# Estimates from a network trained on simulations (not first-principles results)

## P-3m1 Er2O2Se(0001) on I4/mmm BaO2(110)
ML-r2SCAN+rVV10 with HSE06 band edges results
remark: 4f levels left out
valence band offset E_v(Er2O2Se) − E_v(BaO2): 1.7 eV

## P-3m1 Hf2N2S(01-11) deposited on I-42d CuInS2(110)
ML-r2SCAN+rVV10 with HSE06 band edges results
valence band offset E_v(Hf2N2S) − E_v(CuInS2): -0.2 eV

## R-3 CaMgC2O6(10-14) deposited on Fd-3m ZnAl2S4(100)
ML-r2SCAN+rVV10 with HSE06 band edges results
valence band offset E_v(CaMgC2O6) − E_v(ZnAl2S4): -1.8 eV

## R-3m BaGeF6(01-12) deposited on F-43m GaP(110)
ML-r2SCAN+rVV10 with HSE06 band edges results
valence band offset E_v(BaGeF6) − E_v(GaP): -5.6 eV

## C2/m Al2O3(100) deposited on P63/mmc MoSe2(0001), fit 2
ML-r2SCAN+rVV10 with HSE06 band edges results
valence band offset E_v(Al2O3) − E_v(MoSe2): -2.6 eV

## Pnma MoO3(100) deposited on Pnma BaSi2O5(100)
ML-r2SCAN+rVV10 with HSE06 band edges results
valence band offset E_v(MoO3) − E_v(BaSi2O5): -2.0 eV

## Ibam SiS2(010) on P4/nmm LaSF(101), fit 3
ML-r2SCAN+rVV10 with HSE06 band edges results
valence band offset E_v(SiS2) − E_v(LaSF): -0.7 eV

## Cmcm AgCuS(110) on Ama2 Sr2SnS4(010)
ML-r2SCAN+rVV10 with HSE06 band edges results
valence band offset E_v(AgCuS) − E_v(Sr2SnS4): 1.6 eV

## Fm-3m KF(100) deposited on P4mm BaTiO3(100)
ML-r2SCAN+rVV10 with HSE06 band edges results
valence band offset E_v(KF) − E_v(BaTiO3): -2.9 eV

## Fm-3m CdO(100) deposited on I-42d ZnGeAs2(101)
ML-r2SCAN+rVV10 with HSE06 band edges results
valence band offset E_v(CdO) − E_v(ZnGeAs2): -1.5 eV

## R-3m NaHF2(01-12) on P-3m1 SrMg2As2(0001), fit 2
ML-r2SCAN+rVV10 with HSE06 band edges results
valence band offset E_v(NaHF2) − E_v(SrMg2As2): -7.1 eV

## Fm-3m PbSe(100) deposited on Fm-3m RbF(100)
ML-r2SCAN+rVV10 with HSE06 band edges results
valence band offset E_v(PbSe) − E_v(RbF): 4.3 eV

## R-3c PrAlO3(01-12) deposited on P-3m1 AgScSe2(10-14), fit 2
ML-r2SCAN+rVV10 with HSE06 band edges results
remark: 4f levels left out
valence band offset E_v(PrAlO3) − E_v(AgScSe2): -2.3 eV

## C2/c SrAl4O7(100) deposited on C2/c Li3TaO4(001)
ML-r2SCAN+rVV10 with HSE06 band edges results
valence band offset E_v(SrAl4O7) − E_v(Li3TaO4): 0.2 eV

## Im-3 IrAs3(100) deposited on C2/m SrBi2O4(100)
ML-r2SCAN+rVV10 with HSE06 band edges results
valence band offset E_v(IrAs3) − E_v(SrBi2O4): 2.5 eV

## Pm-3m RbGeI3(110) on Immm Na2PtO2(001)
ML-r2SCAN+rVV10 with HSE06 band edges results
valence band offset E_v(RbGeI3) − E_v(Na2PtO2): 0.2 eV